| crystal | space group | system | method | remark | (0/-1) level relative to the valence band maximum [eV] |
|---|---|---|---|---|---|
| monoclinic MgAl2TiN4 | Pc | native N interstitial | ML-r²SCAN with HSE06 band edges | further charges may be stable | 2.62 |
| Ge(TeO3)2 | P21/c | Ga on Ge's site | ML-HSE06 | further charges may be stable | 0.72 |
| orthorhombic ordered Mg0.5Cd0.5TiCu2S2O2 | P212121 | vacancy on the S sublattice | ML-r²SCAN with HSE06 band edges | further charges may be stable | 1.87 |
| BaYAgTe3 | Cmcm | Se on Te's site | ML-DD-RSH-CAM | further charges may be stable | 1.77 |
| orthorhombic AgGaTeSe | I212121 | vacancy on the Ag sublattice | ML-r²SCAN+rVV10 with HSE06 band edges | further charges may be stable | 0.02 |
| Cu2HgSiSe4 | Pmn21 | Li on Hg's site | ML-r²SCAN with HSE06 band edges | further charges may be stable | 0.04 |
| wurtzite-derived Mg2PN3 | - | Si on the N site | ML-r²SCAN with HSE06 band edges | further charges may be stable | 2.45 |
| PbSe | Fm-3m | Mg on Pb's site | ML-r²SCAN+rVV10 with HSE06 band edges | further charges may be stable | 1.05 |
| monoclinic MgTa2Ir3Sb3 | Cc | Mo on the Sb site | ML-DD-RSH-CAM | further charges may be stable | 0.85 |
| tetragonal ordered Mg0.4Cd0.2Zn0.4Te | I-4m2 | N on the Te site | ML-HSE06 | further charges may be stable | 0.12 |
| tetragonal ordered Mg0.5Zn0.5Te | I-42d | Fe on the Mg site | ML-r²SCAN+rVV10 with HSE06 band edges | further charges may be stable | 2.18 |
| orthorhombic BeSiAsP | I212121 | Nb on the Si site | ML-HSE06 | further charges may be stable | 1.28 |